These calculated values have been blurred a little, so none is exact

Crystal, Space group, Case, Method, Remark, Result
α-quartz SiO₂, -, "oxygen-vacancy-assisted migration of oxygen-site sulfur, q=+2", approximate r2SCAN, "r2SCAN's barrier changed by +0.54 eV from the smaller supercell to the larger, so it may not be converged in the cell's size; The r2SCAN search in 72 sites also met a path whose top is at only about 2.7 eV; The lowest form's or the saddle's largest moves, in the smaller cell and then in HSE06, add up to over 0.8 Å, so HSE06's value is less sure", E_m (3D) 3.44 eV
ZnO, -, "molybdenum hopping between interstitial positions, q=+4, unpaired electrons: 2", approximate r2SCAN, "In r2SCAN a form with the displaced host atom further from the guest, or the host further rearranged, lies up to 0.8 eV below the lowest compact form", E_m in the (0 0 1) plane 0.73 eV
fluorite-type CaF₂, -, "calcium-vacancy-assisted migration of calcium-site cadmium, q=-2", approximate HSE06, -, E_m (3D) 2.3 eV
ordered zinc-blende InGaAs₂, -, "iron hopping between interstitial positions, q=+2, unpaired electrons: 4", approximate r2SCAN, "The search reached its limit of time before it had tried every likely hop, so a lower path is likelier than usual", E_m in the (0 0 1) plane 0.29 eV
Si3N4, P63/m, "Ag migration by the interstitial mechanism, β-phase, charge 0, unpaired electrons: 1", approximate HSE06, -, ΔE_m ([0 0 1] direction) 0.66 eV
GaAs, -, "phosphorus hopping between interstitial positions, q=+1", approximate r2SCAN, -, E_m (3D) 0.88 eV
garnet Y₃Al₅O₁₂, -, "palladium hopping between interstitial positions, q=0", approximate r2SCAN, -, E_m (3D) 0.26 eV
ordered ferroelectric HfZrO₄, -, "gallium hopping between interstitial positions, q=+1", approximate r2SCAN, -, ΔE_m ([1 0 0] direction) 1.38 eV
rhombohedral YOF, -, "hafnium hopping between interstitial positions, q=+4", approximate r2SCAN, "r2SCAN's barrier changed by +0.34 eV from the smaller supercell to the larger, so it may not be converged in the cell's size; In r2SCAN the search met a form with two or more host atoms on other elements' sites, 3.1 eV under the path's top; The lowest form's or the saddle's largest moves, in the smaller cell and then in HSE06, add up to over 0.8 Å, so HSE06's value is less sure", E_m in the (0 0 1) plane 3.77 eV
anatase TiO₂, -, "bromine hopping between interstitial positions, q=-1", approximate r2SCAN, -, E_m in the (0 0 1) plane 1.15 eV
zinc-blende BN, -, "gold hopping between interstitial positions, q=+1", approximate HSE06, -, E_m (3D) 3.75 eV
AlAs, -, "oxygen hopping between interstitial positions, q=0", approximate HSE06, "The program warned of excitonic_instability at the lowest form or on the highest hop, so an electronic state may not be the lowest", E_m (3D) 2 eV